Estimates for ideal, clean interfaces

Compound	Functional	Remark	Work of separation W_sep [J/m²]
LaMg(110) on a platinum ditelluride (0001) substrate	estimated r²SCAN+rVV10	-	1.6
V3Sb(110) on a RuIn3(001) substrate	estimated r²SCAN+rVV10	this method failed a lab check: work of separation	3.5
copper germanium selenide (010) on a Ca3VN3(001) substrate	estimated r²SCAN+rVV10	-	1.7
Immm Ti3B4(001) on I41md TaAs(001)	estimated r²SCAN+rVV10	-	3.7
P21/m TiS3(001) on F-43m TiNiSn(110)	estimated r²SCAN+rVV10	-	1.6
Fm-3m Pt(111) on Pm-3m TbMg(100)	estimated r²SCAN+rVV10	-	4.7
titanium monoselenide (10-10) on a zirconium monogermanide (001) substrate	estimated r²SCAN+rVV10	-	1.3
BaAg5(11-21) on a nickel(111) substrate	estimated r²SCAN+rVV10	-	2.4
iron rhodium (100) on a molybdenum diselenide (0001) substrate	estimated r²SCAN+rVV10	this method failed a lab check: work of separation	1.7
CoPt(100) on a gadolinium aluminate (001) substrate	estimated r²SCAN+rVV10	this method failed a lab check: work of separation	2.2
HfPdSn(110) on a strontium chloride (110) substrate	estimated r²SCAN+rVV10	-	0.7
F-43m ScPtSb(110) on Pnma SnSe(100)	estimated r²SCAN+rVV10	-	1
Pmc21 ScAlN2(100) [wurtzite (11-20)] on P-3m1 MgBe2N2(0001)	estimated r²SCAN+rVV10	-	1.9
iron platinum (101) on a titanium trialuminide (101) substrate	estimated r²SCAN+rVV10	-	3.9
P6/mmm TaB2(10-11) on Fm-3m GeTe(110)	estimated r²SCAN+rVV10	this method failed a lab check: work of separation	1.3
tantalum hemicarbide (01-11) on a manganese arsenide (10-11) substrate	estimated r²SCAN+rVV10	-	2.8
strontium nitride iodide (10-11) on a lanthanum oxysulfide (01-11) substrate	estimated r²SCAN+rVV10	-	0.5
ScRh3(111) on a copper germanium telluride (121) substrate	estimated r²SCAN+rVV10	-	2.7
Fm-3m Co2MnSn(111) on P6422 TaSi2(0001)	estimated r²SCAN+rVV10	-	4.7
lead(110) on a niobium monoxide (100) substrate	estimated r²SCAN+rVV10	-	2.1
sodium sulfide (111) on a SrP(10-10) substrate	estimated r²SCAN+rVV10	-	0.6
diiron boride (001) on a gadolinium antimonide (100) substrate	estimated r²SCAN+rVV10	-	2.6
Hf5Te4(100) on a vanadium(111) substrate	estimated r²SCAN+rVV10	-	2.5
titanium diboride (10-11) on a CuAl(11-2) substrate	estimated r²SCAN+rVV10	-	3.2
zinc tin arsenide (110) on a sodium lutetium sulfide (10-14) substrate	estimated r²SCAN+rVV10	-	0.5
Pm-3m ThTe(110) on P4/nmm NaMgAs(101)	estimated r²SCAN+rVV10	this method failed a lab check: work of separation	0.8
ThGe(100) on an yttrium disilicate (110) substrate	estimated r²SCAN+rVV10	this method failed a lab check: work of separation	0.9
Ni3Sn4(001) on an osmium diphosphide (101) substrate	estimated r²SCAN+rVV10	this method failed a lab check: work of separation	2.3
osmium(10-11) on a scandium monosilicide (111) substrate	estimated r²SCAN+rVV10	-	5.3
zirconium(0001) on top of tantalum nitride (10−10) (tungsten carbide structure)	estimated r²SCAN+rVV10	this method has passed no lab check, and failed one on pairs that react	4.1
tantalum triselenide (10-1) on a zinc cyanamide (110) substrate	estimated r²SCAN+rVV10	this method failed a lab check: work of separation	0.3
ThIr5(10-10) on a ruthenium(10-10) substrate	estimated r²SCAN+rVV10	-	5.8